Rough figures, taken from calculations and perturbed at random

According to approximate HSE06 hybrid DFT, the In-Li pair (In_Hf–Li_i) in m-HfO2 has a binding energy for In_Hf^{×} + Li_i^{•} -> (In_Hf-Li_i)^{•} (isolated defects minus complex) of 0.19 eV.